crystal & symmetry & case & method & remark & result \\
\hline
Pm-3m PrMg(110) on Fd-3m La2Sn2O7(100) & - & - & ML-r²SCAN+rVV10 with HSE06 band edges & this method failed a lab check; 4f levels left out & Schottky barrier height for electrons 0.08 eV \\
Ti2MnLiO6 & C2/c & neutral O-site vacancy, μ_O at the O-rich limit & ML-r²SCAN+U & - & defect formation energy 3.74 eV \\
RhSbS3 & Pnma & substitutional Sn impurity at the Sb site, growth conditions giving the lowest defect formation energy & ML-r²SCAN with HSE06 band edges & further charges may be stable & formation energy with the Fermi level at midgap 0.27 eV \\
Sr3Be2CuAs4 & I4/mmm & - & ML-r²SCANh & - & E_form -0.93 eV atom⁻¹ \\
KLiSn2Te3 & Pmn21 & (010) surface, from the bulk band edges & ML-r2SCAN & - & E_vac − E_VBM 3.95 eV \\
BaTa2O6 & Fm-3m & - & ML-r2SCAN & - & high-frequency dielectric constant 5.28 \\
Ag2FeSiTe4 & I-42m & temperature: 300 & ML-r²SCAN+rVV10 & - & isotope-pure κph at T = 300 K, averaged over directions (BTE, r2SCAN) 1.36 W/(m·K) \\
Nb2CaO6 & C2/m & - & ML-r2SCAN & - & total (electronic + ionic) dielectric constant 14.4 \\
amorphous SiO2/HfO2 with a mixed-oxide dipole layer (75% Ac, 25% B) & - & - & ML-r2SCAN & a learned potential made the glass; this method failed a lab check; the HfO2 is largely crystalline & Vth change -0.541 V \\
Hf2CuN3 & Cmcm & substitutional Cd impurity at the Cu site & ML-HSE06 & further charges may be stable & (0/1+) defect level above the top of the valence band 1.64 eV \\
1L-MoSSe (Se side down) contacted by Ti3C2Cl2 & - & - & ML-r²SCAN+rVV10 & - & unrelaxed work of separation W_sep 0.29 J/m² \\
CdLi2GeO4 & Pc & - & ML-r2SCAN & - & effective mass of electrons 0.42 m_e \\
β-AlxIn1−xGaO3 (x = 0.5)/β-Al0.5In0.25Ga1.25O3 heterostructure on a (−201) β-Ga2O3 substrate & - & - & an ML model of a dielectric-dependent hybrid + spin-orbit coupling & this method failed a lab check & valence band offset ΔEv (positive if lower in β-Al0.5In0.25Ga1.25O3) 0.25 eV \\
Co3MnSb12 & R-3 & - & ML-r2SCAN & - & ωp 1.59 eV \\
NiRb5O4 & Pbca & - & ML-r²SCAN+U & - & G-modulus 11.8 GPa \\
K3NbSe4 & Pnma & F on Se's site & ML-HSE06 & further charges may be stable & (0/1+) defect level above the top of the valence band 1.82 eV \\